Approximate values from a learned model:

Crystal  Symmetry  System  Theory  Remark  Result
Ca3Sn2O7  P21/c  interstitial H  an ML model of the study of a defect (r²SCAN, against HSE06's band edges)  further charges may be stable  energy of formation of the defect with the Fermi energy at the gap centre, in the growth limit that favours it 0.16 eV
GaAs1−xSbx (x = 0.4375)/InxAl1−xAs (x = 0.5625), pseudomorphic on In0.375Al0.625As(001)  -  -  ML-HSE06 + spin-orbit coupling  this method failed a lab check  conduction-band offset (In0.5625Al0.4375As minus GaAs0.5625Sb0.4375) -0.05 eV
Fr2LiSbF6  Fm-3m, no. 225  -  ML-r²SCAN+rVV10  -  hole effective mass mp* 4.0 mₑ
crystalline Ta3AlC4/SiO2  -  -  ML-DFT (r2SCAN)  a learned potential made the glass; this method failed a lab check  EWF 3.94 eV
Ca2AgCuO4  Cmce  O vacancy  ML-DD-RSH-CAM  further charges may be stable  (+1/0) donor level above the valence band 1.18 eV
aluminum orthoniobate (AlNbO4)  P2/c, no. 13  -  ML-HSE06, on the structure from r²SCAN+U  -  ion-clamped dielectric constant 4.41
Mg3Pd20P6(211) slab  Fm-3m, no. 225  -  ML-DFT (r2SCAN)  -  H adsorption energy (r2SCAN) -0.49 eV
cubic RbF(100)/TiSi2(010) (Cmcm) interface  -  -  ML-r²SCAN+rVV10  this method failed a lab check  work of separation 0.82 J/m^2
BaIr5(11-20) slab  P6/mmm, no. 191  -  ML-DFT (r2SCAN)  -  surface energy γ 1.54 J/m^2
Y3BIn2  Cmmm, no. 65  -  ML-DFT (r2SCAN)  -  shear modulus 38.7 GPa
pyrochlore La2Sn2O7(100) covered by L12 HfIr3(100)  -  -  ML-r²SCAN+rVV10 with HSE06 band edges  this method failed a lab check  Schottky barrier height for electrons 0.82 eV
AlAs0.4375Sb0.5625/In0.5625Al0.4375As0.5625Sb0.4375 on GaSb(001)  -  -  ML-HSE06 + spin-orbit coupling  this method failed a lab check  conduction-band offset (In0.5625Al0.4375As0.5625Sb0.4375 minus AlAs0.4375Sb0.5625) -0.33 eV
ordered Ga0.2Al0.8As  C2, no. 5  -  ML-HSE06 with spin-orbit coupling  -  predicted band gap Eg 2.01 eV
CaMg3SiN4  I41/a, no. 88  Al replacing Si, optimal growth conditions for forming the defect  ML-r²SCAN with HSE06 band edges  further charges may be stable  formation energy for EF in the middle of the band gap 0.31 eV
Ba2NbO4  I4/mmm  (001) surface  ML-RPBE  -  OH adsorption energy using the revised PBE functional of Hammer, Hansen and Nørskov -1.13 eV
a-Zn–Sn–Al–O (42.8 at.% Zn, 2.4 at.% Sn, 2.9 at.% Al and 51.9 at.% O)  -  -  ML-r²SCAN+rVV10  a learned potential made the glass  Young's modulus 94 GPa
cubic GaAs(100) on a tetragonal Ga2AsP(100) [zincblende (110)] substrate  -  -  ML-r²SCAN+rVV10 with HSE06 band edges  -  valence-band offset (GaAs minus Ga2AsP) 0.13 eV
HoScB4(10-11) slab  P6/mmm, no. 191  -  ML-DFT (r2SCAN)  -  surface energy γ 2.36 J/m^2
In3Si3Rh3S16  P-1, no. 2  -  ML-hybrid DFT (HSE06)  -  predicted band gap Eg 1.68 eV
titanium disulphide (TiS2)  R-3m, no. 166  interstitial C atom  an ML model of the study of a defect (r²SCAN+rVV10, against HSE06's band edges)  further charges may be stable  energy of formation of the defect with the Fermi energy at the gap centre, in the growth limit that favours it 2.12 eV
a-TaGeTeSe (atomic ratio Ta:Ge:Te:Se = 27:28:17:28)  -  -  ML-r²SCAN with HSE06's shift  a learned potential made the glass; this method failed a lab check  predicted optical band gap (Tauc) 1.53 eV
Zr3TaB2N4(01-12) slab  R-3m, no. 166  -  ML-DFT (r2SCAN)  -  workfunction 3.15 eV
ZrTaRh2  Amm2, no. 38  -  ML-DFT (r2SCAN)  -  shear modulus 55 GPa
SiGe3 channel with an Y0.7Ga0.3O1.5 dielectric  -  -  ML-r²SCAN with hybrid band edges  a learned potential made the glass; this method failed a lab check  conduction band offset (CBO, Y0.7Ga0.3O1.5 relative to SiGe3) 1.82 eV